Machine-learning estimates, not calculations

According to ML-estimated HSE06, the C_Sb-Ga_Sb pair in zinc-blende GaSb (space group F-43m) (remark: shallow levels aren't counted) has a thermodynamic -2/-3 level above the valence band of 0.46 eV.

At the surrogate HSE06 level, Ta at a C site beside Ba replacing a C atom in 4H-SiC (space group P63mc) (remark: shallow levels aren't counted) shows a +2/+1 thermodynamic level (from VBM) of 0.78 eV.

At the ML-predicted HSE06 level, the Pt_Si-Si_i complex in Si-I (remark: shallow levels aren't counted) shows an energy of the +2/+1 transition above the valence band top of 0.23 eV.

According to ML-predicted HSE06, Sr on In's site next to Y on In's site in zinc-blende InP (remark: shallow levels aren't counted) has a location of ε(+1/-1) above the valence band edge of 0.1 eV.

According to estimated HSE06, an interstitial Fe atom paired with the Cu monovacancy at nearest-neighbour distance in cuprite Cu2O (remark: shallow levels aren't counted) has a thermodynamic charge transition level (+1/0) from the valence band of 1.41 eV.

According to ML-predicted HSE06, the first-neighbour pair formed by Bi at a site normally held by C and an interstitial C atom in C (space group Fd-3m) (remark: shallow levels aren't counted) has a +2/+1 level, VBM-referenced of 0.12 eV.

According to ML-HSE06, Br on S's site next to interstitial S in bulk 2H-MoS2 (remark: shallow levels aren't counted) has a +1/-1 level relative to the VBM of 0.84 eV.

At the estimated HSE06 level, the Ge_Zn-Na_Zn pair in zinc-blende ZnSe (remark: shallow levels aren't counted) shows a +1/-1 charge-state transition energy above the VBM of 1.78 eV.